Surrogate-model predictions

Crystal  Theory  Remark  Result
Al (110) [Fm-3m] on a PtSb (10-11) [P6_3/mmc] substrate  surrogate r2SCAN+rVV10  -  ideal work of separation (W_sep) 3.03 J/m^2
CoGe (110) [C2/m] on a NiAl (110) [Pm-3m] substrate  surrogate r2SCAN+rVV10  -  ideal work of separation (W_sep) 3.28 J/m^2
V3S (100) [I-42m] on a Nb3B4 (001) [Immm] substrate  surrogate r2SCAN+rVV10  -  ideal work of separation (W_sep) 4.7 J/m^2
P63/mmc AlTi4N3(0001) on Pmmn Ag3Sn(100)  surrogate r2SCAN+rVV10  -  ideal work of separation (W_sep) 3.61 J/m^2
P63/mmc Ti(10-11) on P63/mmc NbSe2(0001)  surrogate r2SCAN+rVV10  -  ideal work of separation (W_sep) 2.95 J/m^2
CaBr2 (100) [Pnnm] on a SnS (100) [Pnma] substrate  surrogate r2SCAN+rVV10  -  ideal work of separation (W_sep) 0.2 J/m^2
TiPtGe (100) [F-43m] on a BiOBr (001) [P4/nmm] substrate  surrogate r2SCAN+rVV10  -  ideal work of separation (W_sep) 0.52 J/m^2
CuS2 (100) [Pa-3] on a V3Sn (100) [Pm-3n] substrate  surrogate r2SCAN+rVV10  -  ideal work of separation (W_sep) 3.59 J/m^2
PrPt2 (100) [Fd-3m] on a TiAl (101) [P4/mmm] substrate  surrogate r2SCAN+rVV10  -  ideal work of separation (W_sep) 3.34 J/m^2
Zn (0001)/BeO (10−10) interface  surrogate r2SCAN+rVV10  this method failed a lab check: a work of adhesion's change between two substrates  separation work 0.38 J/m^2
PbS (111) [Fm-3m] on an Ag2BaGeS4 (110) [I-42m] substrate  surrogate r2SCAN+rVV10  -  ideal work of separation (W_sep) 0.72 J/m^2
Fm-3m Cu(110) on P21/c As2Se3(010)  surrogate r2SCAN+rVV10  this method failed a lab check: work of separation  ideal work of separation (W_sep) 1.13 J/m^2